Crystal	Space group	Functional	Resistivity–mean free path product along the worst axis [×10⁻¹⁶ Ω m²]
Ti2Fe9Ga	P4/mmm, No. 123	ML-r2SCAN meta-GGA	26.5
YZnGe	I4/mmm	ML-r2SCAN meta-GGA	32.6
Sc7VB16	P6/mmm, No. 191	ML-r2SCAN meta-GGA	31.5
La2MgPdSb	P4/mmm, No. 123	ML-r2SCAN+rVV10	28.0